compound & case & theory & remark & (+1/0) thermodynamic transition level above the valence band edge [eV] \\
\hline
cation-ordered wurtzite N₄WZn₃ & W antisite on the Zn site & ML-HSE06 & further charges may be stable & 2.69 \\